Properties predicted by machine learning for possibly hypothetical materials

At the ML-r²SCAN+D3 level, a-Ga7Sb17Se19Te57 (remark: a learned potential made the glass) shows a predicted energy gap excluding band tails of 0.97 eV.

According to ML-r2SCAN meta-GGA, a neutral vacant Si site in cubic Sc2RuSi (space group F-43m) (Si-rich) has a ΔE_f of 2.17 eV.

At the ML-r2SCAN meta-GGA level, BaAu (space group Pmma) shows a predicted band gap E_g of 0.00 eV.

At the ML-r2SCAN meta-GGA level, the InTi/amorphous hafnium oxide interface (remark: a learned potential made the glass) shows an unrelaxed interfacial separation energy per unit area of 1.80 J/m².

According to ML-r²SCAN+rVV10 with HSE06 band edges, the monoclinic hafnium tritelluride (001)/monoclinic hafnium trisulfide (001) contact (remark: this method failed a lab check) has a barrier height Φ_Bn of 0.52 eV.

According to ML-r²SCAN with HSE06 band edges, a substitutional Pd impurity at the Lu site in double perovskite Ba2LuNbO6 (remark: further charges may be stable) has a trap level E_t − E_v (0/−1) of 2.62 eV.

At the ML-r²SCAN+D4 level, Y4Sc6Si3Ge2 (space group Amm2) shows a shear modulus G of 56 GPa.

At the ML-r²SCAN+rVV10 level, Hf4Th2Pd3Se12 (space group P-1) shows a bulk elastic modulus of 61 GPa.

At the ML-DD-RSH-CAM level, a substitutional S impurity at the F site in rhombohedral LiAsF6 (space group R-3) (remark: further charges may be stable) shows a trap level E_t − E_v (+1/0) of 6.38 eV.

According to ML-r2SCAN meta-GGA, orthorhombic Sr2Pt4Al5 (space group Fmmm) has an electron-phonon resistivity at 300 K of 32.2 μΩ-cm.

At the ML-r²SCAN+rVV10 level, triclinic Sm2Ca2W3O12(SO4) (space group P1) shows a ΔE_f of -2.82 eV/atom.

At the ML-r²SCAN+rVV10 level, AlS (space group P2/c) shows a predicted band gap E_g of 1.88 eV.

At the ML-r²SCAN+rVV10 level, orthorhombic Ba2Li4Ag2As3Au (space group Amm2) shows a ΔE_f of -0.79 eV/atom.

At the ML-r2SCAN meta-GGA level, the Pt3Be/amorphous hafnium oxide interface, interfacial oxygen 2 nm⁻² (remark: a learned potential made the glass; this method failed a lab check) shows an effective workfunction Φ_eff of 5.22 eV.

According to ML-r2SCAN meta-GGA, Zr3Mo on amorphous HfO2 with 7 O/nm² between them (remark: a learned potential made the glass) has an unrelaxed interfacial separation energy per unit area of 3.23 J/m².

At the ML-HSE06 hybrid DFT level, orthorhombic Sr8Gd4Ti4PdPt2O27 (space group Cmce) shows an optical dielectric constant of 4.69.

According to ML-r²SCANh, cubic CuGa(CN)4 (space group P-43m) (remark: without LO-TO splitting) has a highest optical phonon frequency at Γ of 2315 cm⁻¹.

According to ML-r2SCAN meta-GGA, tetragonal CaMg2InSi (space group I4mm) has a bulk elastic modulus of 49.5 GPa.

At the ML-r2SCAN meta-GGA level, cubic Ni5PtSe8 (space group F-43m) shows an intraband plasma frequency of 3.11 eV.

According to ML-r2SCAN meta-GGA, tetragonal VFe4P2 (space group P4_2/mnm) has a predicted band gap E_g of 0.00 eV.

At the ML-r²SCAN+rVV10 with HSE06 band edges level, Fd-3m TiW(100) [bcc (100)] on P4/mmm Ca3BN3(110) (remark: this method failed a lab check) shows a barrier height Φ_Bn of -0.08 eV.

According to ML-r²SCAN+rVV10 with HSE06 band edges, the trigonal discandium carbide (0001)/wurtzite-derived Zn2PN3(100) contact (remark: this method failed a lab check) has a barrier height Φ_Bn of 1.69 eV.

According to ML-HSE06 with spin–orbit coupling, Ge0.9375Sn0.0625/In0.0625Al0.75Ga0.1875As0.8125P0.1875 on Si0.25Ge0.75(001) (remark: this method failed a lab check) has a ΔE_c (In0.0625Al0.75Ga0.1875As0.8125P0.1875 relative to Ge0.9375Sn0.0625) of 0.05 eV.

According to ML-r²SCAN+rVV10 with HSE06 band edges, Bi(0001) on LaScO3(100) (orthorhombic perovskite structure) has a barrier height Φ_Bn of 2.97 eV.

According to ML-r2SCAN meta-GGA, In8ZrRu(BO3)10 (space group P1) has an effective mass of holes of 18.5 m_0.

According to ML-r²SCAN+rVV10, bilayer Sn3Te2 (remark: this method failed a lab check) has a work of adhesion of 0.377 J/m².

According to ML-r²SCAN+U, the (1 1 0) face of orthorhombic Ni2AlO2(GaO3) (space group Pbam) has a surface energy of 1.67 J/m².

According to ML-r2SCAN meta-GGA, the (1 0 0) face of monoclinic La4Mg5Ag2Ge (space group C2) has a work function of 2.96 eV.

At the ML-r²SCAN+rVV10 with HSE06 band edges level, Hf(0001) on Si3N4(0001) (α-silicon nitride structure) shows a barrier height Φ_Bn of 3.46 eV.

According to ML-r2SCAN meta-GGA, monoclinic Hf18Te4As2PtSe2 (space group C2/m) has a predicted band gap E_g of 0.00 eV.

At the ML-r²SCAN+U level, trigonal Sr3CuIr2O9 (space group P-3m1) shows a predicted band gap E_g of 0.00 eV.

At the ML-r²SCAN+rVV10 level, a-Ti0.64Y0.28Ca0.08O1.78 (remark: a learned potential made the glass) shows a density (d) of 4.27 g cm⁻³.